Task: estimate the ML-r²SCAN result for CaRh6Ge3Si [No. 187].
Answer: shear modulus 85 GPa

Q: What does ML-r2SCAN+U give for Ca26AlCo6RhO41 [No. 7]?
A: The shear modulus is 67 GPa.

Q: What does ML-r2SCAN+U give for Mg3Sc3Mn4PtO16 [No. 14]?
A: The shear modulus is 75 GPa.

Q: What does ML-r²SCAN give for Mg2Ir5SiB2 [P4/mbm]?
A: The shear modulus is 125 GPa.

Q: What does ML-r²SCAN give for PdPt4 [No. 65]?
A: The shear modulus is 62 GPa.

Task: estimate the ML-r²SCAN result for Ba2Al7Zn10Ni2Ag [No. 38].
Answer: shear modulus 42 GPa

Task: estimate the ML-r²SCAN result for UZrMnSi2 [No. 6].
Answer: shear modulus 76 GPa

Task: estimate the ML-r²SCAN result for LaC6N9 [Cmcm].
Answer: shear modulus 11 GPa